Task: estimate the ML-r²SCAN+rVV10 result for SnSe2 monolayer/Rh(111).
Answer: unrelaxed work of separation 3.3 J/m²